Properties predicted by machine learning for possibly hypothetical materials (not calculations)

At the ML-r2SCAN level, the (0001) surface of Mg<sub>3</sub>Al<sub>3</sub>N<sub>5</sub> (space group R-3m, rhombohedral) shows a VBM depth below vacuum of 3.54 eV.
According to ML-r2SCAN, the (101) surface of C<sub>13</sub>H<sub>16</sub>O<sub>5</sub> (space group C2, monoclinic) has a VBM depth below vacuum of 5.81 eV.
At the ML-r2SCAN level, the (10-1) surface of MnBO<sub>3</sub> (space group C2/c, monoclinic) shows a VBM depth below vacuum of 6.64 eV.
At the ML-r2SCAN+rVV10 level, the (111) surface of ZnAl<sub>2</sub>GeSe<sub>6</sub> (space group P1, triclinic) shows a VBM depth below vacuum of 5.91 eV.
At the ML-r2SCAN+rVV10 level, the (21-1) surface of Na<sub>3</sub>Ac<sub>3</sub>In<sub>4</sub>Ge<sub>2</sub>Se<sub>10</sub> (space group P-1, triclinic) shows a VBM depth below vacuum of 4.29 eV.
At the ML-r2SCAN level, the (114) surface of RaBi<sub>2</sub>O<sub>2</sub>F<sub>4</sub> (space group I4/mmm, tetragonal) shows a VBM depth below vacuum of 5.68 eV.
At the ML-r2SCAN+U level, the (021) surface of Sr<sub>2</sub>Ta<sub>4</sub>O<sub>11</sub> (space group C222<sub>1</sub>, orthorhombic) shows a VBM depth below vacuum of 3.62 eV.
According to ML-r2SCAN, the (010) surface of CaGaO(ScO3) (space group Ccc2) has a VBM depth below vacuum of 6.06 eV.
According to ML-r2SCAN, the (311) surface of La<sub>2</sub>Po<sub>2</sub>O<sub>7</sub> (space group Fd-3m, cubic) has a VBM depth below vacuum of 4.46 eV.
According to ML-r2SCAN+rVV10, the (121) surface of SrAgCrSe<sub>3</sub> (space group P2<sub>1</sub>/m, monoclinic) has a VBM depth below vacuum of 4.62 eV.
According to ML-r2SCAN, the (201) surface of Ca<sub>24</sub>HgHf<sub>5</sub>O<sub>36</sub> (space group Pnma, orthorhombic) has a VBM depth below vacuum of 4.21 eV.
According to ML-r2SCAN+rVV10, the (0001) surface of Na<sub>2</sub>SeO<sub>3</sub> (space group P-3, trigonal) has a VBM depth below vacuum of 4.89 eV.
At the ML-r2SCAN+rVV10 level, the (10-10) surface of SO (space group P3<sub>1</sub>21, trigonal) shows a VBM depth below vacuum of 6.49 eV.
According to ML-r2SCAN+rVV10, the (01-12) surface of ZnBeTeS (space group R3m, rhombohedral) has a VBM depth below vacuum of 5.52 eV.
At the ML-r2SCAN+rVV10 level, the (10-10) surface of Ga<sub>2</sub>S<sub>3</sub> (space group P31c, trigonal) shows a VBM depth below vacuum of 6.33 eV.
At the ML-r2SCAN level, the (001) surface of GeSe2 (space group I-42d) shows a VBM depth below vacuum of 5.91 eV.